{"formula": "Rb2YCuBr6", "sg": "Fm-3m", "xc": "ML-r2SCAN+rVV10", "distance to the next valence band [eV]": 0.00}
{"formula": "YSb3S6", "sg": "No. 31", "xc": "ML-r2SCAN+rVV10", "distance to the next valence band [eV]": 0.01}
{"formula": "Ti3O3N2", "sg": "No. 63", "xc": "ML-r2SCAN meta-GGA", "distance to the next valence band [eV]": 0.27}
{"formula": "Cd2(SiSb2)F2", "sg": "No. 12", "xc": "ML-r2SCAN meta-GGA", "distance to the next valence band [eV]": 0.53}
{"formula": "Cs3Ag3Bi2", "sg": "No. 166", "xc": "ML-r2SCAN+rVV10", "distance to the next valence band [eV]": 0.03}
{"formula": "Cs2K3TcO6", "sg": "No. 12", "xc": "ML-r2SCAN meta-GGA", "distance to the next valence band [eV]": 0.00}
{"formula": "UTe6H4Os3Pt", "sg": "No. 150", "xc": "ML-r2SCAN meta-GGA", "distance to the next valence band [eV]": 0.05}
{"formula": "Fe2Ge19H32C19S2O2", "sg": "No. 160", "xc": "ML-r2SCAN+rVV10", "distance to the next valence band [eV]": 0.07}
{"formula": "TaNb2V2Ag15Se20", "sg": "P-1", "xc": "ML-r2SCAN+rVV10", "distance to the next valence band [eV]": 0.01}
{"formula": "BaZrGeO5", "sg": "C2/c", "xc": "ML-r2SCAN meta-GGA", "distance to the next valence band [eV]": 0.05}
{"formula": "NaCd2GaS4", "sg": "No. 121", "xc": "ML-r2SCAN+rVV10", "distance to the next valence band [eV]": 0.16}
{"formula": "Li3SrAs2", "sg": "No. 12", "xc": "ML-r2SCAN meta-GGA", "distance to the next valence band [eV]": 0.14}
{"formula": "SrCuAlSe3", "sg": "No. 11", "xc": "ML-r2SCAN+rVV10", "distance to the next valence band [eV]": 0.36}
{"formula": "Ba5P2O2", "sg": "Fmmm", "xc": "ML-r2SCAN+rVV10", "distance to the next valence band [eV]": 0.04}
{"formula": "ZnGeTeO6", "sg": "No. 139", "xc": "ML-r2SCAN meta-GGA", "distance to the next valence band [eV]": 0.00}
{"formula": "Cd6As2PBr3", "sg": "No. 12", "xc": "ML-r2SCAN+rVV10", "distance to the next valence band [eV]": 0.03}
{"formula": "KSnTe3", "sg": "P-1", "xc": "ML-r2SCAN+rVV10", "distance to the next valence band [eV]": 0.27}
{"formula": "Bi2OF4", "sg": "P-1", "xc": "ML-r2SCAN meta-GGA", "distance to the next valence band [eV]": 0.01}
{"formula": "C24F30Cd2N2O10", "sg": "P-1", "xc": "ML-r2SCAN+rVV10", "distance to the next valence band [eV]": 0.04}
{"formula": "Ba3TeS2", "sg": "No. 164", "xc": "ML-r2SCAN+rVV10", "distance to the next valence band [eV]": 0.00}
{"formula": "Re4Si7", "sg": "No. 116", "xc": "ML-r2SCAN meta-GGA", "distance to the next valence band [eV]": 0.08}
{"formula": "Ba2GeAs2", "sg": "P21/c", "xc": "ML-r2SCAN meta-GGA", "distance to the next valence band [eV]": 0.05}
{"formula": "C16H12BrNO3", "sg": "No. 2", "xc": "ML-r2SCAN+rVV10", "distance to the next valence band [eV]": 0.04}
{"formula": "erbium sesquisulfide", "sg": "No. 206", "xc": "ML-r2SCAN+rVV10", "distance to the next valence band [eV]": 0.00}